# ML estimates for real and hypothetical materials

At the ML-r2SCAN+rVV10 with HSE06 band edges level, Pnma Ir3Si4(100) on I-42d AgInS2(101) (remark: this method failed a lab check) shows an electron barrier height of 0.19 eV.

According to ML-r2SCAN+rVV10 with HSE06 band edges, the Cu(100)/WSe2(0001) interface (remark: this method failed a lab check) has an electron barrier height of 0.52 eV.

According to ML-r2SCAN+rVV10 with HSE06 band edges, the Mg(0001)/YScO3(100) interface (remark: this method failed a lab check) has an electron barrier height of 1.82 eV.

According to ML-r2SCAN+rVV10 with HSE06 band edges, Cmcm Fe3Al2Si4(010) on F-43m ScPdSb(110) (remark: this method failed a lab check) has an electron barrier height of 0.50 eV.

According to ML-r2SCAN+rVV10 with HSE06 band edges, the TaAs(001)/monoclinic HfO2(10-1) interface, lattice match 2 (remark: this method failed a lab check) has an electron barrier height of 1.34 eV.

According to ML-r2SCAN+rVV10 with HSE06 band edges, the YSi(001)/RbAu(110) interface (remark: this method failed a lab check) has an electron barrier height of -0.25 eV.

According to ML-r2SCAN+rVV10 with HSE06 band edges, the TiN(100)/Sr3SiO(010) interface (remark: this method failed a lab check) has an electron barrier height of 0.65 eV.

According to ML-r2SCAN+rVV10 with HSE06 band edges, the HfMo2(100)/CaF2(111) interface (remark: this method failed a lab check) has an electron barrier height of 2.36 eV.

At the ML-r2SCAN+rVV10 with HSE06 band edges level, the NbB(010)/AcBr3(10-11) interface (remark: this method failed a lab check) shows an electron barrier height of 1.16 eV.

According to ML-r2SCAN+rVV10 with HSE06 band edges, P-6m2 WN(0001) on Ia-3 Lu2O3(110) (remark: this method failed a lab check) has an electron barrier height of 1.67 eV.

At the ML-r2SCAN+rVV10 with HSE06 band edges level, the rock-salt NbN(100)/Ca3BiN(110) interface (remark: this method failed a lab check) shows an electron barrier height of 0.91 eV.

At the ML-r2SCAN+rVV10 with HSE06 band edges level, P4/mbm Mo3B2(201) on Fm-3m SnTe(110) (remark: this method failed a lab check) shows an electron barrier height of 0.24 eV.

At the ML-r2SCAN+rVV10 with HSE06 band edges level, the Ti3InN(111)/MgAl2O4(110) interface (remark: this method failed a lab check) shows an electron barrier height of 2.76 eV.

According to ML-r2SCAN+rVV10 with HSE06 band edges, the CuAl(11-2)/Gd2O3(110) interface (remark: this method failed a lab check; 4f levels left out) has an electron barrier height of 1.30 eV.

According to ML-r2SCAN+rVV10 with HSE06 band edges, the ZrSiSe(001)/RbHgF3(110) interface (remark: this method failed a lab check) has an electron barrier height of -0.05 eV.

According to ML-r2SCAN+rVV10 with HSE06 band edges, the CuS2(110)/SnO2(100) interface (remark: this method failed a lab check) has an electron barrier height of -0.12 eV.